A machine-learned model estimated all of the following values to approximate the stated functional; they are not calculations or measurements. Some random noise has been added.

In the surrogate r²SCAN+rVV10 description of Pd(111) in contact with tetragonal zirconia-type HfO2(101) across an interface containing F at an areal density of 11.1 nm^-2 (remark: this method failed a lab check: a work of adhesion's change between two substrates), the impurity-modified work of separation is 1.98 J m-2.
In this work, the relaxed work of separation (cost per unit area of detaching the film, with the impurity on the more favourable face) for an interface holding B at a dose of 9.0e14 cm^-2 between Cu(001) and TiSi-terminated Ti5Si3(10-11) (remark: this method has passed no lab check, and failed one on pairs that react) at the surrogate r²SCAN+rVV10 level is 3.03 J m-2.
For reference, the surrogate DFT (r2SCAN) relaxed interfacial work of separation for a film of Pt(001) on TeO2(101) with B at 1/2 monolayer coverage at the interface (remark: not checked against measurements) is 1.1 J m-2.
Property: work of separation (relaxed, with the impurity staying on whichever surface gives the lower energy); system: a layer of Pt(111) on a substrate of ZnO(11-20) with 1.4e15 H atoms per square centimetre sandwiched between them (remark: not checked against measurements); surrogate DFT (r2SCAN) value: 1.48 J m-2.
